Estimated by a model fitted to DFT

Crystal & Symmetry & Case & Theory & Remark & Result \\
\hline
theta-Al2O3 & C2/m & In replacing an Al atom next to Ti in place of one Al atom & ML-HSE06 & - & binding energy for In_Al(0) + Ti_Al(0) → In_Al–Ti_Al(0) 0.04 eV \\
monoclinic HfO2 & P21/c & nearest-neighbour configuration of an extra Li atom between lattice sites and one Cu atom in an interstitial position & ML-predicted HSE06 & shallow levels aren't counted & thermodynamic charge transition level (0/-2) from the valence band 5.6 eV \\
4H-SiC & - & F substituting for C directly beside B substituting for C & ML-predicted HSE06 & shallow levels aren't counted & E(+2/0) − E_VBM 1.41 eV \\
MgO & Fm-3m & vacancy of Mg next to interstitial Cl & ML-estimated HSE06 & shallow levels aren't counted & thermodynamic +1/0 level above the valence band 0.63 eV \\
GaN & - & W(Ga) diffusing via V(Ga) [0], wurtzite & ML-estimated r2SCAN & - & migration barrier 2.91 eV \\
In0.5Ga0.5As, with In and Ga in alternate (001) planes (the real alloy is mostly random) & - & interstitial Cl next to interstitial Na & estimated HSE06 & - & binding energy (positive if they attract) (Cl_i(-1) + Na_i(+1) → Cl_i–Na_i(0)) 0.56 eV \\
wurtzite AlN & - & 1NN complex of a single Sn atom replacing Al with Li substituting for Al & ML-estimated HSE06 & - & stabilization energy of the pair in Li_Al(-1) + Sn_Al(+1) → Li_Al–Sn_Al(0) 0.74 eV \\
bixbyite In2O3 & Ia-3 & Zn_In-Co_i complex & ML-predicted HSE06 & shallow levels aren't counted & +1/0 level relative to the VBM 2.46 eV \\
SnO2 & - & Fe interstitial with charge 0, rutile & ML-estimated r2SCAN & - & kinetic barrier to long-range diffusion 0.4 eV \\
InGaZnO4 & P2/m & F_O-Lu_In complex, an ordered alloy & ML-HSE06 & - & neutral binding energy 0.12 eV \\
SiGe & - & diffusing Be interstitials, q = 0, ordered zinc-blende & estimated r2SCAN & - & diffusion barrier 0.68 eV \\
CaF2 & Fm-3m & Ni hopping via vacancies, fluorite-type, on Ca's site, paired with a vacancy of Ca, charge -2 & ML-estimated HSE06 & - & diffusion barrier 1.79 eV \\
GaAs & F-43m & W migration by the interstitial mechanism, zinc-blende, charge +2 & ML-predicted r2SCAN & - & activation energy for migration 1.26 eV \\
ceria (CeO2) & Fm-3m & nearest-neighbor pair of silicon on the oxygen site and substitutional nitrogen on the oxygen sublattice & ML-HSE06 & shallow levels aren't counted & location of ε(+1/-1) above the valence band edge 2.69 eV \\
bulk 2H-MoS2 & - & H interstitial and a single Hf atom replacing Mo side by side & ML-HSE06 & shallow levels aren't counted & transition level above valence band (0/-1) 0.15 eV \\
hexagonal BN & - & Cl on N's site next to interstitial C & ML-HSE06 & shallow levels aren't counted & transition level above valence band (+1/0) 3.11 eV \\
anatase (TiO2) & - & complex of Hf at a Ti site and Ni in place of one Ti atom & estimated HSE06 & shallow levels aren't counted & transition level for +1/0 relative to the VBM 0.65 eV \\
zinc-blende CdTe & - & complex of substitutional B on the Cd site and F substituting for Te at nearest-neighbour separation & ML-predicted HSE06 & - & binding energy at E_F = the conduction band's bottom 0.67 eV \\
hafnon (HfSiO4) & - & Sn_Hf-Ti_Hf complex & ML-estimated HSE06 & shallow levels aren't counted & -1/-3 level relative to the VBM 5.43 eV \\
α-quartz SiO2 & P3221 & Sb_Si substitutional defect in the first coordination shell of a single As atom replacing Si & ML-estimated HSE06 & shallow levels aren't counted & thermodynamic charge transition level (+2/0) from the valence band 2.92 eV \\
Hf0.5Zr0.5O2 in hafnia's polar orthorhombic form, with Hf and Zr in alternate (001) planes & - & N substituting for O and the As-on-O substitution side by side & estimated HSE06 & - & binding energy (positive if they attract) (As_O(+3) + N_O(-1) → As_O–N_O(+2)) 2.18 eV \\
ZrSiO4 & I41/amd & Be substituting for Zr in the first coordination shell of Be at a site normally held by Si & ML-predicted HSE06 & shallow levels aren't counted & transition level above valence band (-3/-4) 2.81 eV \\
β-Si3N4 & - & C at a N site paired with an extra, interstitial Mn atom & estimated HSE06 & - & binding energy of the pair in charge state -1 0.38 eV \\
B4 ZnO & - & Te substituting for O beside substitutional Be on the Zn sublattice & ML-estimated HSE06 & - & binding energy (positive if they attract) (Be_Zn(0) + Te_O(+2) → Be_Zn–Te_O(+2)) 1.13 eV \\